Estimates, from a fitted model

Columns: ML-estimated work function φ [electron-volts]; ML-estimated thermal conductivity [W/(m K)]; ML-estimated energy of formation [eV/atom]
Pt<sub>0.02</sub>Co<sub>0.98</sub> is 4.84 120 -0.01
Pr<sub>0.3</sub>Ca<sub>0.7</sub>B<sub>6</sub> is 2.65 27 -0.43
EuGe<sub>4</sub>Te<sub>2</sub>Se<sub>3</sub> is 4.47 0.69 -0.60
P<sub>0.98</sub>Sb<sub>0.02</sub> is 4.42 14 -0.01
ZrGe is 3.88 16 -0.9
CH6IPtF3 is 5.01 1.2 -0.9
MnPO<sub>3</sub> is 4.89 3.7 -2.4
YbSe<sub>4</sub> is 4.73 1.4 -1.0